Estimated by a model fitted to DFT

{"formula": "cubic Cs(110)/hexagonal CuS(0001) junction", "xc": "ML-r²SCAN+rVV10", "work of separation [J/m²]": 1.21}
{"formula": "orthorhombic Ni2Si(001)/tetragonal Fe2B(001) junction", "xc": "ML-r²SCAN+rVV10", "work of separation [J/m²]": 4.29}
{"formula": "F-43m YPtSb(100) on P4/nmm LaOBr(001)", "xc": "ML-r²SCAN+rVV10", "work of separation [J/m²]": 0.43}
{"formula": "hexagonal MoC(11-20)/trigonal Si3N4(10-10) junction", "xc": "ML-r²SCAN+rVV10", "remark": "this method failed a lab check: work of separation", "work of separation [J/m²]": 2.59}
{"formula": "tetragonal Mo3B2(100)/orthorhombic BaAg2(112) junction", "xc": "ML-r²SCAN+rVV10", "work of separation [J/m²]": 2.08}
{"formula": "cubic HoTl(100)/cubic Si(110) junction", "xc": "ML-r²SCAN+rVV10", "remark": "this method failed a lab check: work of separation", "work of separation [J/m²]": 3.16}
{"formula": "orthorhombic V3B4(112)/monoclinic In2Ge2O7(111) junction", "xc": "ML-r²SCAN+rVV10", "remark": "this method failed a lab check: work of separation", "work of separation [J/m²]": 2.16}
{"formula": "Fm-3m Pd(111) on Cmcm Hf3AlN(021)", "xc": "ML-r²SCAN+rVV10", "work of separation [J/m²]": 5.17}
{"formula": "orthorhombic Ni2Ge(001)/orthorhombic MgNb2O6(100) junction", "xc": "ML-r²SCAN+rVV10", "remark": "this method failed a lab check: work of separation", "work of separation [J/m²]": 1.41}
{"formula": "tetragonal CoSn2(100)/cubic Pd(111) junction", "xc": "ML-r²SCAN+rVV10", "work of separation [J/m²]": 2.9}
{"formula": "I4/mmm TiGa3(001) on Pm-3m TmMg(100)", "xc": "ML-r²SCAN+rVV10", "work of separation [J/m²]": 3.22}
{"formula": "Rh(001)/TiSi2(001) (C54 type)", "xc": "ML-r²SCAN+rVV10", "remark": "this method has passed no lab check, and failed one on pairs that react", "work of separation [J/m²]": 5.34}
{"formula": "tetragonal MoSi2(101)/tetragonal Sn(101) junction", "xc": "ML-r²SCAN+rVV10", "work of separation [J/m²]": 1.8}
{"formula": "tetragonal Zr2Si(211)/hexagonal YGa2(0001) junction", "xc": "ML-r²SCAN+rVV10", "work of separation [J/m²]": 2.68}
{"formula": "monoclinic MoTe2(001)/tetragonal SnO2(101) junction", "xc": "ML-r²SCAN+rVV10", "remark": "this method failed a lab check: work of separation", "work of separation [J/m²]": 0.39}
{"formula": "trigonal SrZn2P2(0001)/tetragonal CdAs2(100) junction", "xc": "ML-r²SCAN+rVV10", "work of separation [J/m²]": 0.65}
{"formula": "rhombohedral Ge4As2Te7(0001)/cubic TbN(100) junction", "xc": "ML-r²SCAN+rVV10", "work of separation [J/m²]": 0.52}
{"formula": "hexagonal Cd(0001)/orthorhombic Ru2Si(001) junction", "xc": "ML-r²SCAN+rVV10", "work of separation [J/m²]": 2.14}
{"formula": "monoclinic ZnWO4(010)/cubic PbSe(100) junction", "xc": "ML-r²SCAN+rVV10", "work of separation [J/m²]": 0.48}
{"formula": "orthorhombic YGe3(010)/tetragonal HfSiS(001) junction", "xc": "ML-r²SCAN+rVV10", "work of separation [J/m²]": 1.51}
{"formula": "P63/mmc Tb(0001) on I4/mmm NbPd3(112)", "xc": "ML-r²SCAN+rVV10", "work of separation [J/m²]": 3.45}
{"formula": "rhombohedral ZnGeO3(0001)/tetragonal PbTiO3(100) junction", "xc": "ML-r²SCAN+rVV10", "work of separation [J/m²]": 1.29}
{"formula": "cubic Pt(100)/orthorhombic AlO2H(100) junction", "xc": "ML-r²SCAN+rVV10", "remark": "this method failed a lab check: work of separation", "work of separation [J/m²]": 0.53}
{"formula": "cubic V3Sn(111)/hexagonal Dy(0001) junction", "xc": "ML-r²SCAN+rVV10", "work of separation [J/m²]": 3.16}